Predictions of a model fitted to DFT for materials that may not exist

* Cr3 La6 Rh12 Zn14 (P3m1): ML-DFT-r2SCAN plasma frequency 2.00 eV